non-crystalline (Ta2O5)0.4(Nb2O5)0.33(La2O3)0.27
functional: ML-r2SCAN+rVV10
remark: a learned potential made the glass
density: 6.3 g/cm³

a-Ti₁₆.₂Al₁₅.₈La₄.₈O₆₃.₂
functional: ML-r2SCAN+rVV10
remark: a learned potential made the glass
density: 4.1 g/cm³

non-crystalline HfO2–ZrO2–SiO2 (39 mol% HfO2, 32 mol% ZrO2, 29 mol% SiO2)
functional: ML-r2SCAN+rVV10
remark: a learned potential made the glass
density: 6.0 g/cm³

amorphous Zn43Si31Sn26 oxide
functional: ML-r2SCAN+rVV10
remark: a learned potential made the glass
density: 4.8 g/cm³

non-crystalline Hf0.59Al0.41O0.51N0.86
functional: ML-r2SCAN+rVV10
remark: a learned potential made the glass
density: 7.8 g/cm³

amorphous In41Al31Sn28 oxide
functional: ML-r2SCAN+rVV10
remark: a learned potential made the glass
density: 5.9 g/cm³

amorphous Te87Si13 oxide
functional: ML-r2SCAN+rVV10
remark: a learned potential made the glass
density: 5.3 g/cm³

non-crystalline (TiO2)0.907(Ga2O3)0.093
functional: ML-r2SCAN+rVV10
remark: a learned potential made the glass
density: 4.1 g/cm³

non-crystalline (Al2O3)0.325(Ta2O5)0.301(ZrO2)0.374
functional: ML-r2SCAN+rVV10
remark: a learned potential made the glass
density: 5.9 g/cm³

amorphous Ni3Hf57Se40
functional: ML-r2SCAN+rVV10
remark: a learned potential made the glass
density: 11.0 g/cm³

non-crystalline (MgO)0.344(WO3)0.29(SiO2)0.29(P2O5)0.075
functional: ML-r2SCAN+rVV10
remark: a learned potential made the glass
density: 3.9 g/cm³

amorphous Nb48Si46S6 oxide
functional: ML-r2SCAN+rVV10
remark: a learned potential made the glass
density: 3.2 g/cm³

non-crystalline Si0.75Al0.25O0.84N0.69
functional: ML-r2SCAN+rVV10
remark: a learned potential made the glass
density: 2.8 g/cm³

non-crystalline Ge63As27Sb10 (at.%)
functional: ML-r2SCAN+rVV10
remark: a learned potential made the glass
density: 5.3 g/cm³

amorphous As14Se86
functional: ML-r2SCAN+rVV10
remark: a learned potential made the glass
density: 4.3 g/cm³

non-crystalline Al0.61Si0.39O0.76N0.62
functional: ML-r2SCAN+rVV10
remark: a learned potential made the glass
density: 3.0 g/cm³

amorphous Ta66Co12W22
functional: ML-r2SCAN meta-GGA
remark: a learned potential made the glass
density: 16.1 g/cm³

non-crystalline (HfO2)0.71(WO3)0.29
functional: ML-r2SCAN+rVV10
remark: a learned potential made the glass
density: 8.0 g/cm³

amorphous Si74Ba20Zr6 oxynitride with 55% N
functional: ML-r2SCAN+rVV10
remark: a learned potential made the glass
density: 3.7 g/cm³

non-crystalline (TeO2)0.726(Ta2O5)0.274
functional: ML-r2SCAN+rVV10
remark: a learned potential made the glass
density: 6.4 g/cm³

non-crystalline Zr0.6Hf0.4O1.58N0.28
functional: ML-r2SCAN+rVV10
remark: a learned potential made the glass
density: 7.2 g/cm³

non-crystalline Ge31Si25Te27Se17 (at.%)
functional: ML-r2SCAN+rVV10
remark: a learned potential made the glass
density: 4.5 g/cm³

non-crystalline Ge33As2S65 (at.%)
functional: ML-r2SCAN+rVV10
remark: a learned potential made the glass
density: 2.7 g/cm³

non-crystalline (Y2O3)0.305(ZrO2)0.438(Al2O3)0.188(Sc2O3)0.07
functional: ML-r2SCAN+rVV10
remark: a learned potential made the glass
density: 4.8 g/cm³

a-Zn₂₀.₃Ga₁₉W₃O₅₇.₇
functional: ML-r2SCAN+rVV10
remark: a learned potential made the glass
density: 5.6 g/cm³

amorphous B64Si28Sr8 oxynitride with 43% N
functional: ML-r2SCAN+rVV10
remark: a learned potential made the glass
density: 2.4 g/cm³

amorphous W oxynitride with 14% N
functional: ML-r2SCAN+rVV10
remark: a learned potential made the glass
density: 6.1 g/cm³

non-crystalline Co28B47P25 (at.%)
functional: ML-r2SCAN meta-GGA
remark: a learned potential made the glass
density: 5.3 g/cm³

non-crystalline Si0.93Zr0.07O0.86N0.76
functional: ML-r2SCAN+rVV10
remark: a learned potential made the glass
density: 2.9 g/cm³

non-crystalline Sb14Se62S24 (at.%)
functional: ML-r2SCAN+rVV10
remark: a learned potential made the glass
density: 4.1 g/cm³

non-crystalline Nb49Si12B39 (at.%)
functional: ML-r2SCAN meta-GGA
remark: a learned potential made the glass
density: 6.9 g/cm³

non-crystalline (SiO2)0.651(Al2O3)0.205(HfO2)0.145
functional: ML-r2SCAN+rVV10
remark: a learned potential made the glass
density: 3.3 g/cm³